All results below come from a machine-learned surrogate that estimates what the named method would give; none is a calculation or measurement. Some random noise has been added.

Property: complex binding energy (sum of the two neutral formation energies minus that of the neutral pair); system: an extra Hf atom on the monolayer next to O substituting for Se in monolayer MoSe2; ML-predicted HSE06 value: about 1.3 eV.
What does ML-predicted r2SCAN give for the work of separation of CuPd(110) deposited over a sheet density of 1.2e15 S atoms per cm² on delafossite-type PdCoO2(01-12) (remark: not checked against measurements)? about 0.61 J/m2.
[ML-predicted r2SCAN] The dopant segregation energy for interstitial F in the interfacial region of amorphous SiO1.22N0.52/SiGe(001) (remark: an idealized interface; a learned potential made the glass) is -1.2 eV.
For a substitutional Ta atom adjacent to the Au_Si substitutional defect in silicon, ML-predicted HSE06 gives the neutral complex binding energy as 1.8 eV.
Our ML-predicted HSE06 estimate of the complex binding energy (sum of the two neutral formation energies minus that of the neutral pair) for the nearest-neighbour configuration of Li at an interstitial site and the Si monovacancy in Si2N2O is 6.5 eV.
With exchange and correlation described by ML-predicted HSE06, the neutral-state binding energy for the Br-on-O substitution with Nb at a site normally held by Zr as its nearest neighbour in ZrSiO4 (I41/amd) is 0.7 eV.
Property: trap binding energy (last interstitial only, all species neutral, positive if trapped); system: one H atom in an interstitial position added to a vacant site bordered by two Ga in substitutional positions in Ge (Fd-3m); ML-predicted HSE06 value: 2.3 eV.
Estimated relaxed interfacial work of separation for Sn(100) in contact with YF3(010) (β-YF3 structure) across an interface containing an amount of Mg equivalent to 1.17 ML (remark: this method failed a lab check: a work of adhesion's change between two substrates) (ML-predicted r2SCAN+rVV10): 0.5 J/m2.
At the ML-predicted HSE06 level, the pairwise binding energy for the Zr_B substitutional defect immediately neighbouring an extra S atom between lattice sites in zinc-blende BAs (remark: all defects neutral) is 3.47 eV.
As for substitutional Te on the Ge site in the first coordination shell of the Hf interstitial in germanium (remark: all defects neutral), the defect-defect binding energy with ML-predicted HSE06 comes out at 0.9 eV.
